Nb4VSn3P4 in P-31m / ML-r2SCAN / bulk resistivity at room temperature: 58 μΩ·cm
monoclinic CdRb2P2O7 in P2_1/c, monoclinic, V(Rb)^{0} center, μ_Rb at the Rb-rich limit / ML-r2SCAN / ΔEf: 5.4 eV